Estimated by a model fitted to DFT

CoGa(110) [Pm-3m]/SrY2O4(001) [Pnma] / estimated r2SCAN+rVV10 (remark: this method failed a lab check: work of separation) / work of separation 1.07 J/m²
In(110) [I4/mmm]/SiO2(101) [I-42d] / estimated r2SCAN+rVV10 (remark: this method failed a lab check: work of separation) / work of separation 1.54 J/m²
Nb3B2(100) [P4/mbm]/TaO2(110) [P4_2/mnm] / estimated r2SCAN+rVV10 / work of separation 2.71 J/m²
P6/mmm ThIr5(10-10) on R-3 MgPSe3(0001) / estimated r2SCAN+rVV10 (remark: this method failed a lab check: work of separation) / work of separation 2.2 J/m²
Im-3m W(100) on I4/mmm SrGa4(103) / estimated r2SCAN+rVV10 / work of separation 3.34 J/m²
I41/a ZrGeO4(001) on Fm-3m ScN(100) / estimated r2SCAN+rVV10 / work of separation 1.44 J/m²
P-62m TaN(10-11) on Pm-3m ZrIr3(110) / estimated r2SCAN+rVV10 / work of separation 4.11 J/m²
HoS(100) [Fm-3m]/K3OI(100) [Pm-3m] / estimated r2SCAN+rVV10 (remark: this method failed a lab check: work of separation) / work of separation 1.36 J/m²
Pbcn FeAl3Si2(110) on C2/c CaGa4O7(100) / estimated r2SCAN+rVV10 (remark: this method failed a lab check: work of separation) / work of separation 2.01 J/m²
P63/mmc Nb2AlC(0001) on P6/mmm LaGa2(0001) / estimated r2SCAN+rVV10 / work of separation 3.74 J/m²
AgMg(110)/Li2O(110) stack / estimated r2SCAN+rVV10 (remark: this method failed a lab check: a work of adhesion's change between two substrates) / work of separation 1.15 J/m²
LaMg(110) [Pm-3m]/CaGeN2(001) [I-42d] / estimated r2SCAN+rVV10 (remark: this method failed a lab check: work of separation) / work of separation 2.63 J/m²